compound & symmetry & system & method & remark & transition level below conduction band (+1/0) [eV] \\
\hline
Sr3(BO3)P & P63/mmc, no. 194 & S_P & ML-HSE06 & further charges may be stable & 0.18 \\